cubic TcSeS in F$\bar{4}$3m, No. 216, selenium vacancy migration, ion charge: 2, path: the easiest by ML-HSE06 on a learned potential's paths → migration barrier 1.70 eV
Pd5Ge7 in I4mm, Pd and Ge on each other's sites, charge: 0 by ML-r²SCAN → energy to exchange two nearby atoms 0.82 eV
Fe48NiGe15 in Fmm2, (021) surface by an ML model of the study of adsorption in HSE06+D4 (starting from r²SCAN's structures) → adsorption energy of H by HSE06+D4 -0.96 eV
cubic HfOSe in P2$_{1}$3, No. 198, T = 300 K by ML-r²SCAN → isotopically pure lattice thermal conductivity 8.3 W/(m K)
monoclinic RhAg$_{8}$Ge$_{8}$Ta$_{7}$P$_{24}$ in Cm, No. 8 by ML-r²SCAN → bulk modulus 101 GPa
melt-quenched amorphous Si$_{29.8}$Ba$_{6.5}$O$_{58.5}$N$_{5.1}$ by ML-r²SCAN+rVV10 (remark: a learned potential made the glass) → Young's modulus 65 GPa
orthorhombic ZnAlON in Pmc2$_{1}$, No. 26, nitrogen on the oxygen site by ML-HSE (remark: further charges may be stable) → transition level above valence band (0/-1) 0.87 eV
melt-quenched amorphous Hf$_{27.3}$Sr$_{16.1}$O$_{28.3}$N$_{28.3}$ by ML-r²SCAN+rVV10 (remark: a learned potential made the glass) → Young's modulus 98 GPa
trigonal Rb$_{2}$PdC$_{2}$ in P$\bar{3}$m1, No. 164 by ML-r²SCAN → static permittivity 9.7
monoclinic C$_{13}$H$_{20}$Ga$_{2}$O$_{5}$ in C2/c, No. 15 by ML-r²SCAN+rVV10 → mean electron mass 4.8 m_e
Hf3Si6Ir3Rh in P42nm by ML-r²SCAN → mean linear thermal expansion at 300 K 7.4 ppm/K
Fm-3m Pt(100) on P63/mmc SrIn2P2(0001) by ML-r²SCAN+rVV10 (remark: this method failed a lab check) → work of separation 3.47 J/m²
monoclinic TlHgAs$_{3}$S$_{6}$ in P2$_{1}$/m, No. 11 by ML-r²SCAN+rVV10 → mean linear thermal expansion at 300 K 19.9 ppm/K
orthorhombic dinickel germanide in Immm, No. 71 by ML-GGA-PBEsol → energy of formation -0.29 eV/atom
Si(111) with a HfOs overlayer, with Zn segregation by ML-r²SCAN with HSE06 band edges (remark: this method failed a lab check) → electron barrier 0.44 eV
Ca2GeSe3 in Immm, neutral Se vacancy, Se-rich by ML-r²SCAN+rVV10 → defect formation energy 3.50 eV